Surrogate-model predictions

According to ML-estimated r2SCAN+rVV10, F-43m ScPdSb(110) on I-42d AgAlTe2(110) has a work of separation (WoS) of 1.51 J/m2.

At the ML-estimated r2SCAN+rVV10 level, C2/m Ni<sub>3</sub>Sn<sub>4</sub>(20-1) grown on Fm-3m NdS(100) shows a work of separation (WoS) of 1.56 J/m2.

At the ML-estimated r2SCAN+rVV10 level, Fd-3m MgCu<sub>2</sub>(111) grown on P6<sub>3</sub>/mmc SrCuAs(11-20) (remark: this method failed a lab check: work of separation) shows a work of separation (WoS) of 1.97 J/m2.

According to ML-estimated r2SCAN+rVV10, P-3m1 TiS2(0001) on Pnma BaH2(001) has a work of separation (WoS) of 0.59 J/m2.

At the ML-estimated r2SCAN+rVV10 level, P6<sub>3</sub>/mmc Co(0001) grown on Pm-3m YB<sub>6</sub>(111) shows a work of separation (WoS) of 3.05 J/m2.

According to ML-estimated r2SCAN+rVV10, Fm-3m AgCl(100) on F-43m BeTe(110) has a work of separation (WoS) of 0.76 J/m2.

At the ML-estimated r2SCAN+rVV10 level, R-3m Ca<sub>2</sub>Pt<sub>3</sub>O<sub>8</sub>(0001) grown on Immm Na<sub>2</sub>PtO<sub>2</sub>(011) shows a work of separation (WoS) of 1.47 J/m2.

At the ML-estimated r2SCAN+rVV10 level, Im-3m Nb(110) on I41/amd MoB(001) shows a work of separation (WoS) of 5.11 J/m2.